Estimates, from a fitted model

# ML-estimated m_e* [m₀]; ML-estimated formation enthalpy [eV/atom]
Sn0.1Ge0.9Se 0.265 -0.29
AlCd4KP3As 0.115 -0.41